A fitted model's guesses for possibly hypothetical materials (not calculations)

[ML-r2SCAN with HSE06 band edges] 4H-SiC(000-1) contacted by titanium monosulfide (remark: this method failed a lab check): Φ_Bn = 0.97 eV
[ML-HSE06 + spin-orbit coupling] Si0.0625Ge0.875Sn0.0625/Ge0.96875Si0.03125 heterojunction (substrate: InP(001)) (remark: this method failed a lab check): valence band offset (Si0.0625Ge0.875Sn0.0625 relative to Si0.03125Ge0.96875) = 0.00 eV
[ML-r2SCAN] ω-Hf, dilute Ni impurity: E_sol relative to the pure solute element = 0.65 eV
[ML-r2SCAN+rVV10 with HSE06 band edges] I4/mmm SrGa4(101)/I-42d copper indium diselenide (110) (remark: this method failed a lab check): Φ_Bn = -0.05 eV
[ML-r2SCAN] KHSO5·H2O (C2/c): formation energy per atom = -1.44 eV per atom
[ML-r2SCAN+rVV10 and HSE06] MgC2S2O6F6 (P-1): optical dielectric constant = 2.07
[ML-r2SCAN] DyPd2Sn (Fm-3m): electron-phonon resistivity at 300 K = 86 uOhm cm
[ML-PBEsol] CaGeN2 (Pna2_1): optical dielectric constant = 5.35
[ML-r2SCAN+rVV10] 2L-HfS2 (remark: this method failed a lab check): energy per unit area required to separate the layers = 0.273 J m⁻²
[ML-r2SCAN] Pd (Fm-3m), dilute Rh impurity: E_sol relative to the pure solute element = 0.22 eV
[ML-r2SCAN] Pb4Y2O7 (P-1), (100) facet: valence band maximum below the vacuum level = 4.93 eV
[ML-r2SCAN] BaCaMgTe3 (R3m): bulk modulus B = 32.5 GPa